Machine-learning estimates, not calculations

Crystal, Symmetry, Case, Functional, Result
diamond-cubic Ge, "Fd-3m, no. 227", nearest-neighbor P_Ge–Be_Ge pair, ML-HSE06, "complex binding energy (E_F at the CBM, > 0 is attractive) 0.74 eV"
α-quartz SiO2, "P3221, no. 154", complex of vanadium in an interstitial position and C replacing O, ML-estimated HSE06, "complex binding energy ((C_O-vanadium_i)^•••• formed from C_O^•• + vanadium_i^••, > 0 is attractive) -1.59 eV"
monoclinic ZrO2, P21/c, Ca on Zr's site next to interstitial Co, ML-estimated HSE06, "complex binding energy ((Ca_Zr-Co_i)′′′ formed from Ca_Zr′′ + Co_i′, > 0 is attractive) 0.1 eV"
α-GaN, -, nearest-neighbor V_Ga–Mo_Ga pair, estimated HSE06, "complex binding energy (E_F at the CBM, > 0 is attractive) 1.29 eV"
4H-SiC, -, nearest-neighbor F_i–Y_Si pair, surrogate HSE06, "complex binding energy (neutral defects, > 0 is attractive) 2.71 eV"
HfO2, Pca21, La on Hf's site next to interstitial K, ML-estimated HSE06, "complex binding energy (Fermi level at the host's own trapped hole's level, > 0 is attractive) 0.03 eV"
theta-Al2O3, -, nearest-neighbor Re_Al–Fe_Al pair, ML-estimated HSE06, "complex binding energy ((Fe_Al-Re_Al)^• formed from Fe_Al^× + Re_Al^•, > 0 is attractive) 0.26 eV"
hexagonal La2O3, "P-3m1, no. 164", nearest-neighbor Li_i–Y_La pair, ML-estimated HSE06, "complex binding energy ((Y_La-Li_i)′ formed from Y_La^× + Li_i′, > 0 is attractive) 0.22 eV"
zinc-blende Si0.5Ge0.5, -, "nearest-neighbor Cu_i–Lu_Ge pair, chemically ordered alloy", ML-predicted HSE06, "complex binding energy (E_F at the VBM, > 0 is attractive) 0.45 eV"
monoclinic Ga2O3, -, nearest-neighbor Mo_Ga–Ca_Ga pair, ML-HSE06, "complex binding energy ((Ca_Ga-Mo_Ga)^• formed from Ca_Ga′ + Mo_Ga^••, > 0 is attractive) 0.91 eV"
wurtzite ZnO, "P63mc, no. 186", nearest-neighbor H_i–Y_Zn pair, surrogate HSE06, "complex binding energy (E_F at midgap, > 0 is attractive) -0.4 eV"
zinc-blende GaAs, "F-43m, no. 216", nearest-neighbor As_i–Y_Ga pair, ML-predicted HSE06, "complex binding energy ((Y_Ga-As_i)^× formed from Y_Ga^× + As_i^×, > 0 is attractive) 0.29 eV"
Cu2O, Pn-3m, Re on Cu's site next to interstitial O, surrogate HSE06, "complex binding energy ((Re_Cu-O_i)^•• formed from Re_Cu^•• + O_i^×, > 0 is attractive) 0.66 eV"
ZnTe, "F-43m, no. 216", nearest-neighbor Cl_Te–Ag_Zn pair, ML-predicted HSE06, "complex binding energy ((Ag_Zn-Cl_Te)′′ formed from Ag_Zn′ + Cl_Te′, > 0 is attractive) 0.15 eV"
diamond cubic Si, Fd-3m, P on Si's site next to interstitial Mn, ML-predicted HSE06, "complex binding energy ((P_Si-Mn_i)^•• formed from P_Si^• + Mn_i^•, > 0 is attractive) -0.32 eV"
wurtzite AlN, P63mc, Zn on Al's site next to interstitial Mn, ML-estimated HSE06, "complex binding energy ((Zn_Al-Mn_i)^× formed from Zn_Al′ + Mn_i^•, > 0 is attractive) 1.07 eV"
C, Fd-3m, interstitial F next to interstitial H, ML-HSE06, "complex binding energy ((F_i-H_i)^× formed from F_i′ + H_i^•, > 0 is attractive) 2.63 eV"
ordered Hf0.5Zr0.5O2, "Pc, no. 7", "nearest-neighbor Na_Hf–La_Hf pair, chemically ordered alloy", estimated HSE06, "complex binding energy (E_F at the CBM, > 0 is attractive) -0.34 eV"
sphalerite ZnSe, -, nearest-neighbor S_Se–Ga_Zn pair, surrogate HSE06, "complex binding energy (E_F at the VBM, > 0 is attractive) 0.14 eV"
zinc-blende GaP, "F-43m, no. 216", nearest-neighbor H_i–Si_P pair, ML-estimated HSE06, "complex binding energy ((Si_P-H_i)^× formed from Si_P′ + H_i^•, > 0 is attractive) 1.02 eV"
α-SnO, "P4/nmm, no. 129", nearest-neighbor Si_Sn–C_Sn pair, surrogate HSE06, "complex binding energy (E_F at the CBM, > 0 is attractive) 0.3 eV"
β-Si3N4, -, nearest-neighbor C_Si–Ag_Si pair, ML-predicted HSE06, "complex binding energy ((Ag_Si-C_Si)′′′ formed from Ag_Si′′′ + C_Si^×, > 0 is attractive) 0.94 eV"
HfSiO4, "I41/amd, no. 141", nearest-neighbor Sn_Hf–N_O pair, estimated HSE06, "complex binding energy ((N_O-Sn_Hf)^••••• formed from N_O^••••• + Sn_Hf^×, > 0 is attractive) 0.27 eV"